Surrogate-model predictions

1. alpha-quartz SiO₂, vanadium interstitial defect next to Ge at the Si position: ML-HSE06 hybrid DFT (remark: shallow levels aren't counted) (0/+) donor level above the valence band 4.8 eV
2. Hf0.5Zr0.5O2 in hafnia's polar orthorhombic form, with Hf and Zr in alternate (001) planes, interstitial Mn atoms carrying total charge 0: ML-r2SCAN migration barrier 1.86 eV
3. A-La2O3, first-neighbour pair formed by interstitial H and Be at an interstitial site: ML-HSE06 (remark: shallow levels aren't counted) energy of the +1/-1 transition below the conduction band bottom 1.05 eV
4. diamond cubic Si, H_i-K_i complex: surrogate HSE06 (remark: shallow levels aren't counted) +2/0 level, VBM-referenced 0.19 eV
5. 4H-carborundum (P63mc), pair made of a Cl substitutional on C and interstitial vanadium: ML-HSE06 complex binding energy ((Cl_C–vanadium_i)^4+ from Cl_C^3+ + vanadium_i^1+, positive if bound) -1.01 eV
6. α-Al2O3 (R-3c), Si on the O site next to a Cu atom at an interstitial site: surrogate HSE06 binding energy (positive if they attract) (Si_O(0) + Cu_i(+1) → Si_O–Cu_i(+1)) 1.3 eV
7. GeO2, interstitially diffusing W with charge +1, α-quartz: ML-r2SCAN diffusion barrier 1.37 eV
8. polar orthorhombic HfO2 (Pca21), Ag on Hf's site next to N on O's site: estimated HSE06 association energy for Ag_Hf(-2) + N_O(+2) → Ag_Hf–N_O(0) 2.77 eV
9. BeO (P63mc), iron migration by the interstitial mechanism, wurtzite, charge +2: ML-r2SCAN energy barrier for diffusion (excluding formation) 1.35 eV
10. SiGe, ordered as zinc blende (the real alloy is random), interstitially diffusing Ni carrying total charge 0: ML-predicted HSE06 migration energy 0.46 eV
11. zircon-type HfSiO4, Mg_Hf-Sc_Hf pair: ML-estimated HSE06 (remark: shallow levels aren't counted) 0/-1 thermodynamic level (from VBM) 0.82 eV
12. m-ZrO2, substitutional Ti on the Zr site and an interstitial Li atom side by side: estimated HSE06 energy lowering upon pairing, Ti_Zr(-1) + Li_i(0) → Ti_Zr–Li_i(-1) 0.81 eV